CuFeSe (space group R3m) | ML-r²SCAN | predicted band gap: 0.00 eV
AlAs0.8125P0.1875/Al0.8125Ga0.1875Sb0.125P0.875 heterojunction, pseudomorphic on GaAs(001) | ML-HSE06 with spin–orbit coupling (remark: this method failed a lab check) | electron barrier from the first layer into the second: -0.19 eV